Estimated by a model fitted to DFT

Migration of interstitial Re in Y3Al5O12 in Ia-3d (garnet, charge 0) was studied in ML-estimated HSE06, where its migration enthalpy equals 0.91 eV. A nearest-neighbor pair of Ta substituting for Mo and a Be atom occupying a Mo site in molybdenite (MoS2) in P63/mmc was studied in estimated HSE06, where its pair binding energy for a Fermi level at the valence band's top equals 0.46 eV. W migration by the vacancy mechanism in CdTe in F-43m (zinc-blende, on Cd's site, paired with a vacancy of Cd, charge -1) was studied in surrogate r2SCAN, where its migration barrier equals 1.79 eV. Within surrogate HSE06, the Ga_i-O_i complex in β-Ga2O3 (remark: shallow levels aren't counted) is found to have a ε(+3/+1) − E_V of 1.72 eV. Substitutional F on the O site next to Lu at a site normally held by Hf in polar orthorhombic HfO2 was studied in surrogate HSE06 (remark: shallow levels aren't counted), where its ε(+1/0) above the valence band maximum equals 0.4 eV. Within estimated HSE06, Mn on Si's site next to Se on O's site in zircon, ZrSiO4 is found to have a binding energy (attraction positive) for Mn_Si(+1) + Se_O(+2) → Mn_Si–Se_O(+3) of 0.62 eV. Within surrogate HSE06, the Li_Ga-Sn_Ga complex in wurtzite GaN (remark: shallow levels aren't counted) is found to have a +1/0 level relative to the VBM of 0.22 eV. Within ML-predicted HSE06, the Ge_Si-K_Si pair in hafnon, HfSiO4 is found to have a fixed-charge binding energy for Ge_Si(0) + K_Si(0) → Ge_Si–K_Si(0) of 0.23 eV.